Learned estimates of DFT results for possibly hypothetical materials (not calculations).

## Al0.3125Ga0.6875Sb/In0.1875Al0.8125As0.4375Sb0.5625 on In0.84Al0.16As(001)
ML-HSE06 + SOC results
remark: this method failed a lab check
valence band offset (first layer relative to the second layer): 0.55 eV

## O3Cu [I4/mmm], (1 0 3) surface
ML-RPBE results
DFT-RPBE adsorption energy E_ads of H: -0.87 eV

## K3ZnCu2Cl6F3 [P-3m1]
ML-hybrid DFT (HSE06) results
estimated band-gap energy: 1.93 eV

## I41/amd CaCrO4(100) on Pbcn AlTaO4(010)
ML-r²SCAN+rVV10 with HSE06 band edges results
valence band offset (film relative to the substrate): -1.07 eV

## hexagonal TaB2(0001)/hexagonal MoSe2(0001) junction
ML-r²SCAN+rVV10 results
remark: this method failed a lab check
ideal work of separation (W_sep): 1.74 J/m2

## Sr3O2F2 [R-3m]
ML-DFT (r2SCAN) results
effective mass of a hole (m*h): 7.5 m0

## LiInAlGeSb [R3m]
ML-r²SCAN+rVV10 results
effective mass of a hole (m*h): 0.269 m0

## Sb3Ru on amorphous Al2O3
ML-DFT (r2SCAN) results
remark: a learned potential made the glass
unrelaxed work of adhesion: 0.16 J/m2

## tetragonal InGaSb2(100) [zincblende (110)]/cubic InP(100) junction
ML-r²SCAN+rVV10 results
remark: this method failed a lab check
ideal work of separation (W_sep): 1.20 J/m2

## NaLa4Cu4NiO13 [P4/m]
ML-DFT (r2SCAN) results
formation energy from the elements: -2.17 eV per atom

## MgV2O6 [Pbcn], (0 1 0) surface
ML-r²SCAN+U results
ionization energy: 8.33 eV

## Al0.1875In0.8125As/AlSb interface, pseudomorphic on InP(001)
ML-HSE06 + SOC results
remark: this method failed a lab check
valence band offset (first layer relative to the second layer): -0.49 eV